These calculated values have been blurred a little, so none is exact

Sn on Hf's site next to interstitial Cu in monoclinic HfO2 [P21/c] was studied in approximate DFT-HSE06, where its association energy for (Sn_Hf-Cu_i)^{+3} formed from Sn_Hf^{0} + Cu_i^{+3} (energy cost of separating the pair) equals 0.31 eV.